Estimated by a model fitted to DFT

Compound & Method & Remark & Result \\
\hline
Ru (0001)/Al-terminated Nb$_{2}$AlC (0001) stack & estimated r2SCAN+rVV10 & this method has passed no lab check, and failed one on pairs that react & interface separation energy 4.8 J m⁻² \\
I4/mmm Pt2Si(112) on P-6m2 MoC(10-10) & estimated r2SCAN+rVV10 & - & work of separation per unit area 3.3 J m⁻² \\
Ni(111) on SiO2(001) (α-cristobalite structure) & estimated r2SCAN+rVV10 & this method failed a lab check: a work of adhesion's change between two substrates & interface separation energy 1.9 J m⁻² \\
CaHBr (001) with a TiCoSb (110) overlayer & estimated r2SCAN+rVV10 & - & work of separation per unit area 0.2 J m⁻² \\
Au (111)/Ti-terminated Ti$_{5}$Si$_{3}$ (10$\bar{1}$1) stack & estimated r2SCAN+rVV10 & this method has passed no lab check, and failed one on pairs that react & interface separation energy 3.2 J m⁻² \\
Ca$_{4}$Sb$_{2}$O (001) with a Ti$_{5}$Si$_{4}$ (001) overlayer & estimated r2SCAN+rVV10 & this method failed a lab check: work of separation & work of separation per unit area 1.6 J m⁻² \\
Ta (100) with a NbAu$_{2}$ (10$\bar{1}$0) overlayer & estimated r2SCAN+rVV10 & - & work of separation per unit area 4.6 J m⁻² \\
YIr$_{2}$ (110) with a tetragonal YSi$_{2}$ (001) overlayer & estimated r2SCAN+rVV10 & - & work of separation per unit area 4.3 J m⁻² \\
Fdd2 Y3Ge5(001) on P-3m1 Ti2O(01-11) & estimated r2SCAN+rVV10 & - & work of separation per unit area 2.4 J m⁻² \\
Rh (111) with a HfB$_{12}$ (100) overlayer & estimated r2SCAN+rVV10 & - & work of separation per unit area 5.1 J m⁻² \\
Au$_{2}$O$_{3}$ (010) with a Mo$_{2}$C (111) overlayer & estimated r2SCAN+rVV10 & this method failed a lab check: work of separation & work of separation per unit area 4.9 J m⁻² \\
YNiBi (100) with a K$_{2}$Pt (111) overlayer & estimated r2SCAN+rVV10 & - & work of separation per unit area 1 J m⁻² \\